Estimates from a network trained on simulations for possibly hypothetical materials (not first-principles results).

[ML-r2SCAN+rVV10] a-AlTeTiOx (Al:Te:Ti = 54:39:7) (remark: a learned potential made the glass): Young's modulus (Y) = 83 GPa
[ML-r2SCAN+rVV10 with HSE06 band edges] LiAl2PS2 (Pnnm), S_i defect, at the chemical potential limit most favorable to the defect (remark: further charges may be stable): formation energy (E_F = E_g/2) = 1.83 eV
[ML-DFT-r2SCAN] LaPd2Ge2 (I4/mmm): plasma frequency = 5.15 eV
[ML-r2SCAN+rVV10] Ag3In5P6 (I-43m), temperature: 300: direction-averaged phonon thermal conductivity of the isotopically pure crystal at 300 K from the Boltzmann transport equation with r2SCAN = 0.70 W m-1 K-1
[ML-r2SCAN+rVV10] KTlB2Cl8 (R-3): conduction-band effective mass = 1.64 m₀
[ML-r2SCAN with hybrid band edges] Hf0.7Lu0.3O1.85 deposited on 4H-SiC (remark: a learned potential made the glass; this method failed a lab check): CBO (barrier for electrons) = 0.72 eV
[ML-DFT-r2SCAN] Ba6Pd2Pt (Pnnm), (011) surface: WF = 2.27 eV
[ML-DFT-r2SCAN] amorphous Mo72B17Cu11 (remark: a learned potential made the glass): energy of formation ΔE_f = 0.17 eV atom⁻¹